Estimates, from a fitted model

Columns: ML-estimated formation energy [eV/at.]; ML-estimated thermal conductivity [W/(cm K)]; ML-estimated highest phonon frequency [meV]; ML-estimated melting point [K]
TaSc3Br14: -1.68 0.0082 38 740
Zr21Se8: -0.92 0.0254 32 1900
RbK3S2: -1.32 0.0222 22 1100
silane: 0.03 0.069 300 100
Zr5Al3: -0.47 0.078 46 1900
Ce3Co5Pt4: -0.62 0.067 31 1500
CuI2: -0.23 0.0148 23 650
Bi2HSe2I3: -0.29 0.0054 120 670
Ti(WO4)2: -2.46 0.0370 130 1600
La5Br3O6: -3.55 0.0309 63 1900
Ag3Se2: -0.11 0.00384 25 960
Cu11Bi3: 0.07 0.375 27 970
DyLa13: -0.04 0.092 16 1200
Li0.9Cu0.1F: -2.97 0.0303 65 950
SbCl: -0.55 0.0124 29 500
Cu0.8464Ag0.0736Co2.07S4 (Fd-3m): -0.50 0.0501 50 1300
HgAs2: 0.02 0.0220 32 740
Na3Bi5S2Br2Cl12: -1.17 0.00419 38 650
AlRhO3: -2.16 0.125 91 1800
LaZr: -0.04 0.117 17 1400
Ga4C3: 0.16 0.103 93 1400
NiCr2Se4: -0.62 0.0179 34 1200
Rb3TeBr7Cl2: -1.27 0.00434 33 670
Cs2BaF4 (Fddd): -3.42 0.0094 33 1100
K2Ge2O3: -1.66 0.0240 94 990
Cu0.8Ag0.2In0.96Te2: -0.32 0.0209 23 1000
Ag3SbTe3: -0.12 0.00280 21 730
Ca3O8: -1.85 0.0297 120 1200
Li3InN2: -0.49 0.079 67 1300
MnBi2O4 (Fd-3m): -1.51 0.0201 73 1200
Fe0.55Cd1.45AlO4: -2.17 0.0343 93 1600
EuRh5: -0.21 0.307 31 1900